Estimates for ideal, clean interfaces

We ran estimated r²SCAN+rVV10 on I4/mcm Hf2Ge(101) on Fddd BaAu2P4(001) (remark: this method failed a lab check: work of separation) and found that its work of separation is 2.92 J/m².
When I4/mcm Ta5Si3(101) on P63/mmc MoS2(0001) is calculated with estimated r²SCAN+rVV10 (remark: this method failed a lab check: work of separation), the work of separation is 1.27 J/m².
We ran estimated r²SCAN+rVV10 on the titanium nitride (100) (Fm-3m)/niobium digermanide (10-10) (P6<sub>2</sub>22) interface and found that its work of separation is 1.8 J/m².
We ran estimated r²SCAN+rVV10 on P6422 TaSi2(0001) on Pm-3m TbMg(110) and found that its work of separation is 2.74 J/m².